Machine-learning estimates for known or invented materials (not calculations).

We ran ML-DFT (r2SCAN) on rhombohedral Ba<sub>2</sub>PdGe [R3m, no. 160] and found that its bulk modulus is 17 GPa.

We ran ML-DFT (r2SCAN) on Mg2CuB2C [P-6m2] and found that its bulk modulus is 139 GPa.

When cubic TiFeBe<sub>2</sub> [Fm-3m, no. 225] is calculated with ML-DFT (r2SCAN), the bulk modulus is 135 GPa.

We ran ML-DFT (r2SCAN) on orthorhombic BaHf<sub>4</sub>N<sub>6</sub> [Cmmm, no. 65] and found that its bulk modulus is 177 GPa.

When Rb2Tl2SnGeTe4Se2 [P-1] is calculated with ML-DFT (r2SCAN), the bulk modulus is 12 GPa.

We ran ML-DFT (PBEsol) on NaGaSi [P63/mmc] and found that its bulk modulus is 40 GPa.

When tetragonal ScTiSbO<sub>6</sub> [P4<sub>2</sub>nm, no. 102] is calculated with ML-r²SCAN+U, the bulk modulus is 211 GPa.

When rhombohedral SrPdAu<sub>2</sub> [R-3m, no. 166] is calculated with ML-DFT (r2SCAN), the bulk modulus is 85 GPa.

When rhombohedral Mg<sub>2</sub>IrAl<sub>3</sub> [R-3m, no. 166] is calculated with ML-DFT (r2SCAN), the bulk modulus is 110 GPa.

We ran ML-r²SCAN+rVV10 on Ba3CdGa [Cmcm] and found that its bulk modulus is 18 GPa.

We ran ML-r²SCAN+rVV10 on orthorhombic Gd<sub>2</sub>Rh<sub>2</sub>SeS [Pnma, no. 62] and found that its bulk modulus is 115 GPa.

We ran ML-DFT (r2SCAN) on Zn2Ga3Ge5 [P2/c] and found that its bulk modulus is 64 GPa.